Machine-learning estimates (not calculations):

ML-r2SCAN+rVV10 predicts that a-BOxNy (O:N = 35:65) (remark: a learned potential made the glass) has a density ρ of 2.26 g/cm3.
ML-r2SCAN+rVV10 predicts that amorphous Ba41P30Bi29 oxide (remark: a learned potential made the glass) has a density ρ of 5.62 g/cm3.
ML-r2SCAN+rVV10 gives a-Bi5Se40Te55 (remark: a learned potential made the glass) a density ρ of 5.38 g/cm3.
ML-r2SCAN+rVV10 predicts that a-LaZrOxNy (La:Zr = 66:34, O:N = 95:5) (remark: a learned potential made the glass) has a density ρ of 5.97 g/cm3.
ML-r2SCAN+rVV10 predicts that a-As20Se32Si28Te20 (remark: a learned potential made the glass) has a density ρ of 3.93 g/cm3.
ML-r2SCAN+rVV10 gives a-Hf0.64Mg0.2Zr0.16O1.8 (remark: a learned potential made the glass) a density ρ of 7.96 g/cm3.
ML-r2SCAN+rVV10 predicts that a-SiZrOxNy (Si:Zr = 83:17, O:N = 52:48) (remark: a learned potential made the glass) has a density ρ of 3.22 g/cm3.
ML-r2SCAN+rVV10 gives a-Si0.69Zn0.16Zr0.15O1.84 (remark: a learned potential made the glass) a density ρ of 2.99 g/cm3.
ML-r2SCAN+rVV10 predicts that amorphous Ta43Fe30Al27 oxynitride with 45% N (remark: a learned potential made the glass) has a density ρ of 7.05 g/cm3.
ML-r2SCAN meta-GGA gives B17Co12Fe71 metallic glass (remark: a learned potential made the glass) a density ρ of 7.54 g/cm3.
ML-r2SCAN+rVV10 predicts that a-Ge19P11S43Te27 (remark: a learned potential made the glass) has a density ρ of 3.65 g/cm3.
ML-r2SCAN+rVV10 gives amorphous Zn81Al15In4 oxide (remark: a learned potential made the glass) a density ρ of 5.16 g/cm3.